ML estimates.

When NaMgF3 (Pnma) is calculated with ML-r2SCAN, the strongest infrared line's intensity is 175 km/mol.
We ran ML-r2SCAN on CaBeCo2O5 (P21/c) and found that its strongest infrared line's intensity is 1055 km/mol.
When NaGe2O5 (#1) is calculated with ML-r2SCAN, the strongest infrared line's intensity is 749 km/mol.
We ran ML-r2SCAN on Ta3LaO9 (#5) and found that its strongest infrared line's intensity is 3124 km/mol.
We ran ML-r²SCAN+rVV10 and r²SCAN on Sc2CaGe6Se5S5 (#8) and found that its strongest infrared line's intensity is 1525 km/mol.
We ran ML-r²SCAN+rVV10 and r²SCAN on Mo4Zr3Se14 (#68) and found that its strongest infrared line's intensity is 724 km/mol.
We ran ML-r²SCAN+U and HSE06 on Cu4Sc3Gd3S2O17 (#62) and found that its strongest infrared line's intensity is 2993 km/mol.
When MgBi2Se4 (#227) is calculated with ML-r²SCAN+rVV10 and r²SCAN, the strongest infrared line's intensity is 1481 km/mol.
When Nb2LiKO4 (#164) is calculated with ML-r²SCAN+rVV10 and r²SCAN, the strongest infrared line's intensity is 1727 km/mol.
When VNi3O5 (#8) is calculated with ML-r²SCAN+U and HSE06, the strongest infrared line's intensity is 1223 km/mol.
We ran ML-r²SCAN+rVV10 and r²SCAN on Cs3KPb4Br12 (Pmm2) and found that its strongest infrared line's intensity is 584 km/mol.
We ran ML-PBEsol+U on Cr2OF3 (#6) and found that its strongest infrared line's intensity is 720 km/mol.
When PtNa2Cl4 (#123) is calculated with ML-r²SCAN+rVV10 and r²SCAN, the strongest infrared line's intensity is 205 km/mol.
When KCoSe2 (C2/m) is calculated with ML-r²SCAN+rVV10 and HSE06, the strongest infrared line's intensity is 85 km/mol.
When SrCa5Te6 (C2/m) is calculated with ML-r²SCAN+rVV10 and r²SCAN, the strongest infrared line's intensity is 824 km/mol.
We ran ML-r2SCAN on La3PF6 (Pbcm) and found that its strongest infrared line's intensity is 727 km/mol.
When SrBeZn2Se2S2 (C2/m) is calculated with ML-r²SCAN+rVV10 and r²SCAN, the strongest infrared line's intensity is 547 km/mol.
When Ba2OF2 (#137) is calculated with ML-r2SCAN, the strongest infrared line's intensity is 753 km/mol.
We ran ML-r²SCAN+U and HSE06 on Mn2Fe2Si3Mo3O19 (#2) and found that its strongest infrared line's intensity is 3836 km/mol.
When Sr3NaSbO6 (#167) is calculated with ML-r2SCAN, the strongest infrared line's intensity is 1386 km/mol.
We ran ML-r²SCAN+rVV10 and HSE06 on OsOF2 (#71) and found that its strongest infrared line's intensity is 5372 km/mol.
We ran ML-r2SCAN on ZrTeO5 (#15) and found that its strongest infrared line's intensity is 2053 km/mol.
When Ge3H3N5 (C2/m) is calculated with ML-r2SCAN, the strongest infrared line's intensity is 1935 km/mol.
When orthorhombic SnCa2 is calculated with ML-r2SCAN, the strongest infrared line's intensity is 235 km/mol.
When In2CaSi6O16 (#1) is calculated with ML-r2SCAN, the strongest infrared line's intensity is 2365 km/mol.
We ran ML-r2SCAN on Y6Mg8Cd5S22 (P312) and found that its strongest infrared line's intensity is 3227 km/mol.
When CdCN3H6I3 (#15) is calculated with ML-r²SCAN+rVV10 and r²SCAN, the strongest infrared line's intensity is 1587 km/mol.
We ran ML-r²SCAN+rVV10 and HSE06 on Y2Mn3Te6 (#163) and found that its strongest infrared line's intensity is 1233 km/mol.
When MgCrTiS3O12 (#161) is calculated with ML-r²SCAN+U and HSE06, the strongest infrared line's intensity is 4159 km/mol.
We ran ML-PBEsol+U on Hg2Mn2OCl6 (P1) and found that its strongest infrared line's intensity is 488 km/mol.
We ran ML-r²SCAN+U and HSE06 on FeNO4 (#10) and found that its strongest infrared line's intensity is 1748 km/mol.
When WMnSrO6 (#149) is calculated with ML-r²SCAN+U and HSE06, the strongest infrared line's intensity is 4031 km/mol.